Estimates for ideal, clean interfaces

Zr$_2$InN (0001) [P6$_3$/mmc]/Ni$_3$P (101) [I$\bar{4}$] interface; ML-r²SCAN+rVV10; work of separation (WoS): 4.66 J m⁻²
LaSe (100) [Fm$\bar{3}$m]/Cr$_3$C (010) [Pnma] interface; ML-r²SCAN+rVV10; work of separation (WoS): 2.72 J m⁻²
Cu$_3$Au (111) in contact with Sc-ended ScB$_2$ (0001) (aluminium diboride structure); ML-r²SCAN+rVV10 (remark: this method has passed no lab check, and failed one on pairs that react); interfacial cleavage energy: 3.43 J m⁻²
Ir$_3$Ge$_7$ (110) [Im$\bar{3}$m]/In (101) [I4/mmm] interface; ML-r²SCAN+rVV10; work of separation (WoS): 1.73 J m⁻²
Fd-3m C(110) on P4/nmm NdOBr(001); ML-r²SCAN+rVV10; work of separation (WoS): 0.23 J m⁻²
CaSnO$_3$ (100) [Pnma]/YScO$_3$ (100) [Pnma] interface; ML-r²SCAN+rVV10; work of separation (WoS): 3.41 J m⁻²
P4/mmm TaRu(111) on Pm-3m ThRh3(100); ML-r²SCAN+rVV10; work of separation (WoS): 5.85 J m⁻²
P6/mmm TaB2(0001) on F-43m ZnSe(111)B; ML-r²SCAN+rVV10 (remark: this method failed a lab check: work of separation); work of separation (WoS): 2.63 J m⁻²
HfTe$_5$ (010) [Cmcm]/PdTe (10$\bar{1}$1) [P6$_3$/mmc] interface; ML-r²SCAN+rVV10; work of separation (WoS): 0.53 J m⁻²
Sr$_2$Nb$_2$O$_7$ (010) [Cmc2$_1$]/BaTiO$_3$ (100) [P4mm] interface; ML-r²SCAN+rVV10; work of separation (WoS): 1.37 J m⁻²
P21/m Ir4Si5(001) on Ibam SiSe2(010); ML-r²SCAN+rVV10 (remark: this method failed a lab check: work of separation); work of separation (WoS): 0.53 J m⁻²
Pnma FeB(001) on P63/mmc Sr(10-11); ML-r²SCAN+rVV10; work of separation (WoS): 1.78 J m⁻²
HoTl (100) [Pm$\bar{3}$m]/YB$_{12}$ (111) [Fm$\bar{3}$m] interface; ML-r²SCAN+rVV10; work of separation (WoS): 3.92 J m⁻²
Pt (111) [Fm$\bar{3}$m]/WC (10$\bar{1}$1) [P$\bar{6}$m2] interface; ML-r²SCAN+rVV10; work of separation (WoS): 4.84 J m⁻²
Na$_2$S (111) [Fm$\bar{3}$m]/KNdTe$_2$ (0001) [R$\bar{3}$m] interface; ML-r²SCAN+rVV10; work of separation (WoS): 0.45 J m⁻²
Ti$_2$AlC (0001) [P6$_3$/mmc]/NdAlO$_3$ (0001) [R$\bar{3}$c] interface; ML-r²SCAN+rVV10 (remark: this method failed a lab check: work of separation); work of separation (WoS): 2.39 J m⁻²
ZrRu (110) [Pm$\bar{3}$m]/Co (10$\bar{1}$1) [P6$_3$/mmc] interface; ML-r²SCAN+rVV10; work of separation (WoS): 4.42 J m⁻²
Ca$_3$WO$_6$ (010) [P2$_1$/c]/Sr$_2$B$_2$O$_5$ (001) [P2$_1$/c] interface; ML-r²SCAN+rVV10; work of separation (WoS): 1.27 J m⁻²
Cd(0001) on LaScO3(001) (orthorhombic perovskite structure); ML-r²SCAN+rVV10 (remark: this method failed a lab check: a work of adhesion's change between two substrates); interfacial cleavage energy: 0.61 J m⁻²
Pd$_3$Sn (111) [Pm$\bar{3}$m]/FeP$_2$ (010) [Pnnm] interface; ML-r²SCAN+rVV10 (remark: this method failed a lab check: work of separation); work of separation (WoS): 2.73 J m⁻²
Fm-3m TaC(100) on R-3m B(01-12); ML-r²SCAN+rVV10 (remark: this method failed a lab check: work of separation); work of separation (WoS): 2.35 J m⁻²
InBO$_3$ (10$\bar{1}$4) [R$\bar{3}$c]/CdSe (11$\bar{2}$0) [P6$_3$mc] interface; ML-r²SCAN+rVV10; work of separation (WoS): 0.38 J m⁻²
LuS (100) [Fm$\bar{3}$m]/Li$_2$PdO$_2$ (001) [Immm] interface; ML-r²SCAN+rVV10 (remark: this method failed a lab check: work of separation); work of separation (WoS): 2.04 J m⁻²
Ni$_3$Ge (110) [Pm$\bar{3}$m]/RuAl (110) [Pm$\bar{3}$m] interface; ML-r²SCAN+rVV10; work of separation (WoS): 4.69 J m⁻²